Surrogate-model predictions (not first-principles results).

According to ML-DFT-r2SCAN, Hg2Pd5Y (No. 139) has a mean ε2 over 800–2500 nm (interband only, no Drude term) of 30.5.